# Values estimated by a neural network for possibly hypothetical materials

We ran ML-r2SCAN on CaZnGeO4 (space group Imma) and found that its elastic constant (C11) is 230 GPa.